Surrogate-model predictions

Task: estimate the surrogate r2SCAN result for the interstitial Co atom with charge 0 in ZnO (P63mc) (wurtzite).
Answer: kinetic barrier to long-range diffusion 0.52 eV

Q: What does ML-predicted r2SCAN give for Al atom at an interstitial site [+1] in rutile GeO2?
A: The migration barrier is 1.67 eV.

Q: What does ML-r2SCAN give for W migration by the vacancy mechanism in Al2O3 (C2/m) (θ-phase, on Al's site, paired with a vacancy of Al, charge 0)?
A: The migration barrier is 3.05 eV.

Task: estimate the estimated r2SCAN result for calcium hopping via vacancies in SiC (F-43m) (3C, on C's site, paired with a vacancy of C, charge 0).
Answer: migration barrier 5.68 eV

Q: What does ML-r2SCAN give for the Si_F–V_F complex in the +6 charge state in fluorite CaF2?
A: The energy barrier for diffusion (excluding formation) is 2.73 eV.

Task: estimate the ML-r2SCAN result for Ca on the Ga site paired with a Ga vacancy in charge state -4 in GaP (F-43m) (zinc-blende).
Answer: migration barrier 2.23 eV

Q: What does ML-predicted r2SCAN give for Sn_Ga with a neighbouring V_Ga carrying total charge 0 in GaSb (zinc-blende)?
A: The diffusion barrier is 1.68 eV.

Q: What does estimated r2SCAN give for the 0 state of interstitial W in ZnTe (zinc-blende)?
A: The migration energy is 1.03 eV.